Surrogate-model predictions

Crystal, Symmetry, Case, Functional, Remark, Result
c-boron nitride, -, W-K pair (W_B–K_i), ML-predicted hybrid DFT (HSE06), shallow levels aren't counted, transition level ε(3+/2+) measured from the VBM 1.86 eV
α-quartz SiO2, P3221, Fe on Si's site next to Ge on Si's site, ML-estimated hybrid DFT (HSE06), -, binding energy of the complex for Fe_Si (q = +1) + Ge_Si (q = 0) -> (Fe_Si-Ge_Si) (q = +1) (energy released on pairing) 0.03 eV
sapphire (aluminum(III) oxide), -, Sn-Sn pair (Sn_Al–Sn_Al), estimated hybrid DFT (HSE06), shallow levels aren't counted, transition level ε(2+/0) measured from the VBM 5.11 eV
diamond-cubic germanium, No. 227, B-Cl pair (B_Ge–Cl_i), ML-predicted hybrid DFT (HSE06), -, binding energy of the complex for B_Ge (q = -1) + Cl_i (q = +1) -> (B_Ge-Cl_i) (q = 0) (energy released on pairing) 0.67 eV
elemental silicon-I, -, Ni-Si pair (Ni_i–Si_i), ML-hybrid DFT (HSE06), shallow levels aren't counted, transition level ε(0/1-) measured from the VBM 1.04 eV
cubic yttrium sesquioxide, -, Ta-Zn pair (Ta_Y–Zn_Y), estimated hybrid DFT (HSE06), -, binding energy of the complex for neutral pair from neutral constituents (energy released on pairing) 4.43 eV
HfZrO4 (hafnium zirconate), No. 7, "F-Se pair (F_O–Se_O), an ordered alloy", ML-estimated hybrid DFT (HSE06), -, binding energy of the complex for F_O (q = -1) + Se_O (q = -2) -> (F_O-Se_O) (q = -3) (energy released on pairing) 0.74 eV
monoclinic hafnium(IV) oxide, -, I-Cu pair (I_O–Cu_i), estimated hybrid DFT (HSE06), -, binding energy of the complex for I_O (q = +3) + Cu_i (q = +3) -> (I_O-Cu_i) (q = +6) (energy released on pairing) -1.21 eV
C (carbon), No. 227, Sb-C pair (Sb_C–C_i), estimated hybrid DFT (HSE06), shallow levels aren't counted, transition level ε(1+/0) measured from the VBM 2.05 eV
GaN, P63mc, "Cu migration by the interstitial mechanism, wurtzite, charge +2", ML-predicted hybrid DFT (HSE06), -, migration barrier 0.94 eV
zinc-blende GaAs, F-43m, interstitial Na next to interstitial Na, surrogate hybrid DFT (HSE06), shallow levels aren't counted, transition level ε(2+/0) measured down from the CBM 0.09 eV
4H-carborundum, No. 186, Bi-H pair (Bi_Si–H_i), ML-predicted hybrid DFT (HSE06), -, binding energy of the complex for neutral pair from neutral constituents (energy released on pairing) 2.42 eV
zinc-blende GaSb, F-43m, Se on Sb's site next to Si on Ga's site, surrogate hybrid DFT (HSE06), -, binding energy of the complex for Se_Sb (q = +1) + Si_Ga (q = +1) -> (Se_Sb-Si_Ga) (q = +2) (energy released on pairing) -0.37 eV
IGZO, #10, "Mn at an interstitial site paired with a B-for-Zn substitution, an ordered alloy", ML-hybrid DFT (HSE06), -, binding energy of the complex for E_F = E_v + E_g/2 (energy released on pairing) 0.06 eV
beta-Ga2O3, C2/m, B on Ga's site next to F on O's site, surrogate hybrid DFT (HSE06), -, binding energy of the complex for Fermi level at the host's own trapped hole's level (energy released on pairing) 0.15 eV
rutile germanium(IV) oxide, -, "Sb_i diffusion, charge state +5", estimated DFT (r2SCAN), -, migration barrier 2.1 eV
wurtzite zinc monoxide, No. 186, Cl-Re pair (Cl_O–Re_Zn), estimated hybrid DFT (HSE06), -, binding energy of the complex for Cl_O (q = +1) + Re_Zn (q = +2) -> (Cl_O-Re_Zn) (q = +3) (energy released on pairing) -1.39 eV
monoclinic zirconium(IV) oxide, -, Al-Na pair (Al_Zr–Na_i), ML-estimated hybrid DFT (HSE06), -, binding energy of the complex for E_F = E_v + E_g/2 (energy released on pairing) 0.98 eV
hexagonal La2O3, P-3m1, Nb on La's site next to Si on O's site, ML-estimated hybrid DFT (HSE06), -, binding energy of the complex for Nb_La (q = -1) + Si_O (q = -2) -> (Nb_La-Si_O) (q = -3) (energy released on pairing) 1.17 eV
bulk 2H-moly disulfide, -, "F_i diffusion, charge state +1", ML-estimated hybrid DFT (HSE06), -, migration barrier 1.57 eV
β-trisilicon tetranitride, No. 176, Fe-Fe pair (Fe_Si–Fe_Si), ML-hybrid DFT (HSE06), shallow levels aren't counted, transition level ε(1-/2-) measured from the VBM 1.8 eV
zinc-blende indium monophosphide, No. 216, F-C pair (F_P–C_i), ML-predicted hybrid DFT (HSE06), -, binding energy of the complex for F_P (q = +2) + C_i (q = 0) -> (F_P-C_i) (q = +2) (energy released on pairing) 1.38 eV
cubic diindium trioxide, -, Be-Fe pair (Be_In–Fe_i), surrogate hybrid DFT (HSE06), -, binding energy of the complex for Be_In (q = -1) + Fe_i (q = +1) -> (Be_In-Fe_i) (q = 0) (energy released on pairing) 1.3 eV